# Learned estimates of DFT results (not first-principles results)

formula	symmetry	functional	result
Ba4YCu10Si8Ni6	Cmcm, #63	ML-r2SCAN, from the Fermi surface	average Drude plasma frequency 3.14 eV
SrCu3Se3	P6_3/m, #176	ML-r²SCAN	Drude plasma energy ħΩ_p 2.02 eV
SrAu8Mn3	R3m	ML-r²SCAN	Drude plasma energy ħΩ_p 3.61 eV
Mg2Ni3Mn	R-3m	ML-r²SCAN	Drude plasma energy ħΩ_p 4.27 eV
Ca8Pd5Cu	P-6m2, #187	ML-r²SCAN	Drude plasma energy ħΩ_p 2.94 eV
LaSc3Ag4	P4/mmm, #123	ML-r²SCAN	Drude plasma energy ħΩ_p 4.36 eV
Ba5Sr2Ca12	P-1, #2	ML-r²SCAN	Drude plasma energy ħΩ_p 1.35 eV
MgBi2Cu2O4S2	I4/mmm, #139	ML-r2SCAN+rVV10	Drude plasma energy ħΩ_p 2.51 eV